Approximate values from a learned model for materials that may not exist (not simulated directly).

ML-DFT (r2SCAN) run on Y2TiO5 (space group Cmcm) finished: total infrared intensity = 9661 km/mol
ML-DFT (r2SCAN) run on rhombohedral calcium hexafluoroplumbate (space group R-3, no. 148) finished: total infrared intensity = 1895 km/mol
ML-r²SCAN+U and HSE06 run on orthorhombic Mn3SiO4Cl2 (space group Pnma, no. 62) finished: total infrared intensity = 4935 km/mol
ML-DFT (r2SCAN) run on monoclinic Ag3TaO4 (space group C2/c, no. 15) finished: total infrared intensity = 5109 km/mol
ML-DFT (r2SCAN) run on rhombohedral SrGe7P12 (space group R-3, no. 148) finished: total infrared intensity = 3648 km/mol
ML-DFT (r2SCAN) run on trigonal GeSi7O16 (space group P3121, no. 152) finished: total infrared intensity = 19227 km/mol
ML-DFT (r2SCAN) run on monoclinic Ca2LaTaO6 (space group Pc, no. 7) finished: total infrared intensity = 10424 km/mol
ML-DFT (r2SCAN) run on orthorhombic RbCa5Y3MgTeO14 (space group P21212, no. 18) finished: total infrared intensity = 16984 km/mol
ML-r²SCAN+U and HSE06 run on Mg2Fe2O5 (space group Ima2) finished: total infrared intensity = 7075 km/mol
ML-DFT (r2SCAN) run on Ca2ZnSe3 (space group P-3m1) finished: total infrared intensity = 1961 km/mol
ML-DFT (r2SCAN) run on monoclinic Cu3Hg3As2PO12 (space group P21/c, no. 14) finished: total infrared intensity = 11256 km/mol
ML-DFT (r2SCAN) run on triclinic La3NbO7 (space group P-1, no. 2) finished: total infrared intensity = 14948 km/mol
ML-DFT (r2SCAN) run on RbNa3Li12Ge4O16 (space group I4/m) finished: total infrared intensity = 15236 km/mol
ML-r²SCAN+rVV10 and r²SCAN run on GaSiSe (space group R-3m) finished: total infrared intensity = 415 km/mol
ML-DFT (r2SCAN) run on monoclinic Rb2Se2O7 (space group C2/c, no. 15) finished: total infrared intensity = 3293 km/mol
ML-PBEsol+U run on triclinic NiSnF6 (space group P-1, no. 2) finished: total infrared intensity = 1847 km/mol
ML-DFT (r2SCAN) run on hexagonal Ra3Nd3InTe3WO18 (space group P63, no. 173) finished: total infrared intensity = 19586 km/mol
ML-r²SCAN+rVV10 and r²SCAN run on Li3In4AgTe12 (space group Cc) finished: total infrared intensity = 3284 km/mol
ML-r²SCAN+U and HSE06 run on trigonal Ac3Al2CrO9 (space group P-3m1, no. 164) finished: total infrared intensity = 15184 km/mol
ML-DFT (r2SCAN) run on C28H46Pb (space group P-1) finished: total infrared intensity = 11238 km/mol
ML-DFT (r2SCAN) run on trigonal SrPdTeO6 (space group P312, no. 149) finished: total infrared intensity = 5003 km/mol
ML-DFT (r2SCAN) run on monoclinic Na3GdP16 (space group P21/m, no. 11) finished: total infrared intensity = 1845 km/mol
ML-r²SCAN and HSE06 run on trigonal Ba2H3F (space group P-3m1, no. 164) finished: total infrared intensity = 10452 km/mol
ML-r²SCAN+U and HSE06 run on monoclinic Sr2MnWO6 (space group P21/c, no. 14) finished: total infrared intensity = 10350 km/mol
ML-DFT (r2SCAN) run on CaMn2GeO6 (space group C2) finished: total infrared intensity = 7500 km/mol
ML-r²SCAN+U and HSE06 run on hexagonal Ce2ZrMn6O15 (space group P-6, no. 174) finished: total infrared intensity = 25185 km/mol
ML-DFT (r2SCAN) run on RaLa2F8 (space group C2/m) finished: total infrared intensity = 3054 km/mol
ML-DFT (r2SCAN) run on trigonal Ag2Sc2HfS6 (space group P-31m, no. 162) finished: total infrared intensity = 6685 km/mol
ML-DFT (r2SCAN) run on monoclinic CdInGaSnN4 (space group Pc, no. 7) finished: total infrared intensity = 7426 km/mol
ML-r²SCAN and HSE06 run on Sr6AlSb3F6 (space group Cmcm) finished: total infrared intensity = 4600 km/mol
ML-r²SCAN+U and HSE06 run on monoclinic Ca5Cr3O12Br (space group Cc, no. 9) finished: total infrared intensity = 15186 km/mol
ML-r²SCAN+rVV10 and r²SCAN run on orthorhombic CeYTe3 (space group Cmcm, no. 63) finished: total infrared intensity = 1370 km/mol